{"formula": "monoclinic F6 Lu1 Ni2", "sg": "No. 12", "xc": "ML-DFT (r2SCAN)", "estimated energy gap [eV]": 0.1}
{"formula": "film of I-42d CuGaS2(103) on I-4 ZnAl2Se4(100)", "xc": "ML-r²SCAN+rVV10 with HSE06 band edges", "valence band offset (CuGaS2 relative to ZnAl2Se4) [eV]": 0.7}
{"formula": "GdAgP", "sg": "P63/mmc", "xc": "ML-hybrid DFT (HSE06)", "estimated energy gap [eV]": 0.0}
{"formula": "Ti3Co on amorphous ZrO2", "xc": "ML-DFT (r2SCAN)", "remark": "a learned potential made the glass", "rigid work of separation [J m⁻²]": 4.2}
{"formula": "Cs2KReO4", "sg": "I-4", "xc": "ML-hybrid DFT (HSE06)", "estimated energy gap [eV]": 3.1}
{"formula": "tetragonal Ni7 P2 Sr1", "sg": "No. 139", "xc": "ML-DFT (r2SCAN)", "K0 [GPa]": 145}
{"formula": "Mg(0001)/Mo-terminated SrMoO3(001) stack", "xc": "ML-r²SCAN+rVV10", "remark": "this method failed a lab check", "interfacial work of separation [J m⁻²]": 1.6}
{"formula": "NaTaO3–NaNbO3 heterointerface on a (001) BiAl0.75Ga0.25O3 substrate", "xc": "an ML model of a dielectric-dependent hybrid + SOC", "remark": "this method failed a lab check", "valence band offset (NaTaO3 relative to NaNbO3) [eV]": -0.2}